Rh₃Hf/amorphous ZrO₂ interface
functional: ML-DFT (r2SCAN)
remark: a learned potential made the glass; this method failed a lab check
EWF: 4.39 eV

Ag₂MgScF₇ (Imma), neutral V_F defect, at the F-rich extreme
functional: ML-DFT (r2SCAN)
formation energy E_f: 4.81 eV

B2S (P-3m1)
functional: ML-r²SCAN+U and HSE06
static dielectric constant: 6.9

Y₂Mo₄O₁₅ (P2₁/c), N_O defect
functional: ML-r²SCAN with HSE06 band edges
remark: further charges may be stable
(0/-) CTL above the VBM: 2.43 eV

film of Sn (100) on Ti-ended 211 MAX-structured Ti₂SnC (0001)
functional: ML-r²SCAN+rVV10
remark: this method failed a lab check
W_sep: 3.38 J/m2

a-Bi₀.₄₉Ta₀.₄₁Ti₀.₁O₁.₉₆
functional: ML-r²SCAN+rVV10
remark: a learned potential made the glass
tensile modulus: 69 GPa

RhPdZnSn (F-43m)
functional: ML-r²SCAN, from the Fermi surface
mean plasma frequency: 6.79 eV

Ni4Ir2Pd2C (P4/mmm), (112) surface
functional: ML-RPBE
ΔE_C (RPBE): 1.50 eV

Pr₂₁Fe₈C₁₂Sn₇ (Fm-3m)
functional: ML-DFT (r2SCAN)
unscreened plasma frequency: 1.11 eV

CuPd₄PtRh (C2/m)
functional: ML-DFT (r2SCAN)
unscreened plasma frequency: 4.48 eV

Zr₅In₃Ag₃Se₂S₁₄ (Imma)
functional: ML-hybrid DFT (HSE06)
estimated band gap: 1.24 eV

SrSeO3 (P21/m)
functional: ML-DFT (r2SCAN)
high-frequency dielectric constant: 3.27